ML estimates for real and hypothetical materials.

film of Bi3Se4(0001) on TaAs(001) by ML-r²SCAN+rVV10 -> contact potential Vc 0.42 eV
intermetallic ScNiZn5 in P4/mmm by ML-DFT (r2SCAN) -> hyperbolic bandwidth 0.000 eV